Estimated by a model fitted to DFT

crystal, space group, system, functional, result
diamond cubic Si, Fd-3m, extra O atom between lattice sites immediately neighbouring O on the Si sublattice, ML-predicted HSE06, pair binding energy for a Fermi level at the conduction band's bottom 1.26 eV
alpha-quartz SiO2, -, Na on Si's site next to interstitial N, ML-HSE06, energy gain upon Na_Si(+1) + N_i(+1) → Na_Si–N_i(+2) 2.77 eV